Machine-learning estimates for materials that may not exist:

ML-r²SCAN gives Cr in Ag at 700 K a free energy of segregation to grain boundaries of -0.03 eV.

ML-r²SCAN predicts that Ir-doped Al at 900 K has a free energy of segregation to grain boundaries of -0.62 eV.

ML-r²SCAN gives Sn in Pd at 750 K a free energy of segregation to grain boundaries of -0.23 eV.

ML-r²SCAN gives Al-doped Pd at 650 K a free energy of segregation to grain boundaries of -0.17 eV.

ML-r²SCAN predicts that Mo in Pd at 450 K has a free energy of segregation to grain boundaries of -0.19 eV.

ML-r²SCAN gives Mn in Pt at 600 K a free energy of segregation to grain boundaries of 0.09 eV.

ML-r²SCAN gives O in Al at 550 K a free energy of segregation to grain boundaries of -0.33 eV.

ML-r²SCAN gives Bi-doped Ta at 600 K a free energy of segregation to grain boundaries of -0.74 eV.

ML-r²SCAN gives O-doped Ni at 500 K a free energy of segregation to grain boundaries of -1.32 eV.

ML-r²SCAN predicts that Al-doped Pd at 600 K has a free energy of segregation to grain boundaries of -0.17 eV.

ML-r²SCAN gives Br-doped Ag at 800 K a free energy of segregation to grain boundaries of -0.50 eV.

ML-r²SCAN predicts that Te-doped Ta at 500 K has a free energy of segregation to grain boundaries of -0.96 eV.

ML-r²SCAN gives Ca-doped Al at 500 K a free energy of segregation to grain boundaries of -1.11 eV.

ML-r²SCAN predicts that Ca-doped Cu at 750 K has a free energy of segregation to grain boundaries of -1.34 eV.

ML-r²SCAN predicts that H-doped Ta at 600 K has a free energy of segregation to grain boundaries of -0.61 eV.

ML-r²SCAN gives Be-doped Pt at 900 K a free energy of segregation to grain boundaries of -0.36 eV.

ML-r²SCAN predicts that Co-doped Rh at 750 K has a free energy of segregation to grain boundaries of -0.18 eV.

ML-r²SCAN predicts that Pd in Ti at 500 K has a free energy of segregation to grain boundaries of -0.33 eV.

ML-r²SCAN predicts that Y in Rh at 800 K has a free energy of segregation to grain boundaries of -1.17 eV.

ML-r²SCAN predicts that Mo-doped Ni at 550 K has a free energy of segregation to grain boundaries of -0.28 eV.

ML-r²SCAN gives W-doped Pd at 400 K a free energy of segregation to grain boundaries of -0.18 eV.

ML-r²SCAN predicts that Sn-doped Ru at 850 K has a free energy of segregation to grain boundaries of -0.68 eV.

ML-r²SCAN gives Cd-doped Cu at 450 K a free energy of segregation to grain boundaries of -0.52 eV.

ML-r²SCAN predicts that B in Ti at 600 K has a free energy of segregation to grain boundaries of -0.38 eV.

ML-r²SCAN predicts that H-doped Al at 650 K has a free energy of segregation to grain boundaries of -0.19 eV.

ML-r²SCAN gives Au-doped Al at 850 K a free energy of segregation to grain boundaries of -0.43 eV.

ML-r²SCAN predicts that boron in hexagonal close-packed cobalt at 900 K has a free energy of segregation to grain boundaries of -1.26 eV.

ML-r²SCAN gives As-doped Cu at 800 K a free energy of segregation to grain boundaries of -0.58 eV.

ML-r²SCAN gives K-doped Ru at 750 K a free energy of segregation to grain boundaries of -1.70 eV.

ML-r²SCAN predicts that Zn-doped Pd at 450 K has a free energy of segregation to grain boundaries of -0.12 eV.

ML-r²SCAN predicts that Sb-doped Cu at 400 K has a free energy of segregation to grain boundaries of -0.75 eV.